Estimates for ideal, clean interfaces

When a tetragonal TiH2(101)/cubic HfRu(100) junction is calculated with ML-predicted r²SCAN+rVV10, the work of separation is 3.56 J/m².
We ran ML-predicted r²SCAN+rVV10 on Fm-3m CoSi2(110) on P3121 Te(10-10) (remark: this method failed a lab check: work of separation) and found that its work of separation is 1.13 J/m².
When La(111) deposited on ZrO2(100) (polar orthorhombic hafnia type) is calculated with ML-predicted r²SCAN+rVV10 (remark: this method failed a lab check: a work of adhesion's change between two substrates), the work of separation is 1.8 J/m².
When a cubic Fe(110)/monoclinic ZrTe3(001) junction is calculated with ML-predicted r²SCAN+rVV10, the work of separation is 1.67 J/m².
When a cubic ScAl3(100)/B2 TiTc(100) junction is calculated with ML-predicted r²SCAN+rVV10, the work of separation is 4.61 J/m².
We ran ML-predicted r²SCAN+rVV10 on a TaN(10-10) (P-6m2)/monoclinic Gd3BiO3(20-1) junction (remark: this method failed a lab check: work of separation) and found that its work of separation is 1.7 J/m².
When a cubic GaAs(100)/cubic Ge(100) junction is calculated with ML-predicted r²SCAN+rVV10, the work of separation is 1.84 J/m².
When a bcc Mo(110)/hexagonal MnAs(10-10) junction is calculated with ML-predicted r²SCAN+rVV10, the work of separation is 2.91 J/m².